Machine-learned estimates follow: all values approximate what the named method would give, and none is a calculation or measurement. Some random noise has been added.

ML-estimated r2SCAN+rVV10 predicts the work of adhesion (energy per area to part the interface into relaxed surfaces, leaving the impurity where the energy is lower) for Sn(100) on ZnAl2O4(001) (spinel structure) with a sheet density of 6.9e14 N atoms per cm² trapped beneath the film (remark: this method failed a lab check: a work of adhesion's change between two substrates) to be 1.11 J/m2.
In ML-estimated HSE06, the defect-defect binding energy associated with interstitial Zn adjacent to Te occupying one F site in fluorite CaF2 (remark: all defects neutral) is 5.1 eV.
At the ML-estimated HSE06 level, the neutral-state binding energy for a pair of adjacent defects in wurtzite GaN comprising the V_N defect and Sr substituting for Ga is about 4.0 eV.
For Ge with C at an interstitial site sitting right next to one Ta atom in place of a host Ge atom, ML-estimated HSE06 gives the binding energy (drop in energy from two distant neutral defects to one neutral pair) as 2.8 eV.
Within ML-estimated r2SCAN, the dopant segregation energy (positive if the dopant prefers the semiconductor interior to every interface site) for the Li/Ge(111) heterointerface hosting an extra C atom between lattice sites (remark: an idealized interface) comes to -2.4 eV.
Modelling Co on the Si sublattice paired with one Zr atom in an interstitial position at nearest-neighbour distance in SiGe with ML-estimated HSE06, one finds that the binding energy (neutral pair relative to its separate neutral parts, positive if bound) is 2.5 eV.
For the defect binding energy (pair and separate parts all uncharged, positive means bound) of the nearest-neighbour pair of an interstitial Zr atom and the Bi-on-Sn substitution in rutile SnO2, ML-estimated HSE06 yields about 1.6 eV.
The ML-estimated HSE06 result for the defect-pair binding energy (all species neutral, positive for attraction) of anatase TiO2 with an interstitial Ti atom sitting right next to Nb at an interstitial site is about -0.08 eV.
Applied to the Sb_Si substitutional defect at the interface of CuS2 on Si(110) (remark: an idealized interface), ML-estimated r2SCAN gives the bulk-to-interface segregation energy as -0.5 eV.
The ML-estimated HSE06 value of the complex binding energy (sum of the two neutral formation energies minus that of the neutral pair) for Cr substituting for Si directly beside interstitial Cu in silicon is 3.23 eV.
With ML-estimated r2SCAN+rVV10, the relaxed work of separation (impurity left on the energetically preferred surface) for the Ag(001)/rutile-type SnO2(110) junction incorporating F at an areal density of 4.7 nm^-2 (remark: this method failed a lab check: a work of adhesion's change between two substrates) is about 1.8 J/m2.
Note on the Pt(001)/rutile-type TiO2(100) junction incorporating 12.3 atoms/nm² of O (remark: not checked against measurements): relaxed work of separation (cost per unit area of detaching the film, with the impurity on the more favourable face) with ML-estimated r2SCAN is 0.14 J/m².
The entry for the Sn-on-Si substitution at the interface that Si(001) forms with ScGa2 (remark: an idealized interface) records the ML-estimated r2SCAN segregation energy as about -0.6 eV.
